Estimates for ideal, clean interfaces

| Crystal | Functional | Remark | Work of separation [J/m²] |
|---|---|---|---|
| cubic ScPt₃(100)/orthorhombic Ba₂PdF₆(100) junction | ML-predicted r2SCAN+rVV10 | this method failed a lab check: work of separation | 1.6 |
| Pm-3m ScF3(110) on Pbca PdSe2(001) | ML-predicted r2SCAN+rVV10 | - | 0.2 |
| tetragonal Cu₂CdSiTe₄(103)/cubic AgCl(100) junction | ML-predicted r2SCAN+rVV10 | - | 0.5 |
| Fm-3m HgPo(110) on R-3c NdAlO3(10-14) | ML-predicted r2SCAN+rVV10 | this method failed a lab check: work of separation | 0.7 |
| Hf(0001) deposited on B-terminated Mo₂B(001) | ML-predicted r2SCAN+rVV10 | this method has passed no lab check, and failed one on pairs that react | 4.8 |
| cubic FeCo(110)/hexagonal La₁₀Si₈O₃(10-10) junction | ML-predicted r2SCAN+rVV10 | - | 3 |
| tetragonal BaTe₃(100)/trigonal La₂O₃(0001) junction | ML-predicted r2SCAN+rVV10 | - | 0.4 |
| trigonal NiTe₂(0001)/orthorhombic SrSn(010) junction | ML-predicted r2SCAN+rVV10 | - | 1 |
| orthorhombic Sr₂Sn(100)/rhombohedral Ga₂O₃(01-12) junction | ML-predicted r2SCAN+rVV10 | - | 1.3 |
| Fm-3m Pt(111) on Pm-3m HfRu(111) | ML-predicted r2SCAN+rVV10 | - | 4.8 |
| Fm-3m PrH2(111) on I41/amd YSi2(001) | ML-predicted r2SCAN+rVV10 | - | 1.6 |
| L10 MnPt(110)/PuBr3-type DyCl₃(001) junction | ML-predicted r2SCAN+rVV10 | this method failed a lab check: work of separation | 0.7 |
| tetragonal FePt(001)/trigonal Pr₂O₂Se(0001) junction | ML-predicted r2SCAN+rVV10 | this method failed a lab check: work of separation | 2 |
| P-3m1 Tm2O2S(01-11) on Cmc21 Si2N2O(110) | ML-predicted r2SCAN+rVV10 | - | 1.8 |
| tetragonal MgF₂(100)/monoclinic HgCdO₂(11-1) junction | ML-predicted r2SCAN+rVV10 | - | 0.6 |
| P63/mmc Zr(0001) on Pm-3m Ti3AlC(100) | ML-predicted r2SCAN+rVV10 | - | 3.6 |
| Pnma NiSi(111) on Pm-3m FeRh(110) | ML-predicted r2SCAN+rVV10 | - | 3.8 |
| F-43m HfPdSn(110) on R-3m RbSmO2(10-14) | ML-predicted r2SCAN+rVV10 | - | 1.3 |
| tetragonal CoPt(001)/tetragonal Zr₃Te(100) junction | ML-predicted r2SCAN+rVV10 | - | 3.9 |
| D0a TaNi₃(100)/hexagonal Mo₂GaC(0001) junction | ML-predicted r2SCAN+rVV10 | - | 5.3 |
| cubic NaF(100)/tetragonal Ba₄As₂O(001) junction | ML-predicted r2SCAN+rVV10 | - | 0.4 |
| cubic Fe(100)/cubic AuZn(110) junction | ML-predicted r2SCAN+rVV10 | - | 3.1 |
| P63/mmc V2AlC(0001) on Fm-3m LiI(100) | ML-predicted r2SCAN+rVV10 | this method failed a lab check: work of separation | 1 |
| Ti(0001) deposited on V₂C(110) | ML-predicted r2SCAN+rVV10 | this method has passed no lab check, and failed one on pairs that react | 4.9 |
| P42/m PdS(101) on P42/mnm MgF2(110) | ML-predicted r2SCAN+rVV10 | - | 0.6 |
| Cmcm TiSi2(010) on R3m InSe(0001) | ML-predicted r2SCAN+rVV10 | this method failed a lab check: work of separation | 1.1 |
| TiSi₂(001) [Fddd]/hexagonal TiB₂(10-11) junction | ML-predicted r2SCAN+rVV10 | - | 3.5 |
| cubic HfRu(111)/cubic Mg₂Ge(111) junction | ML-predicted r2SCAN+rVV10 | this method failed a lab check: work of separation | 3.6 |
| hexagonal Ru(10-11)/rhombohedral B(01-12) junction | ML-predicted r2SCAN+rVV10 | this method failed a lab check: work of separation | 5.1 |
| pyrite-type PdSb₂(110)/monoclinic HfSe₃(001) junction | ML-predicted r2SCAN+rVV10 | this method failed a lab check: work of separation | 0.7 |
| orthorhombic ScGe(010)/hexagonal TaSi₂(10-10) junction | ML-predicted r2SCAN+rVV10 | - | 2.5 |
| P4/mbm Nb3Si2(100) on Pm-3m MgAg(110) | ML-predicted r2SCAN+rVV10 | - | 2.3 |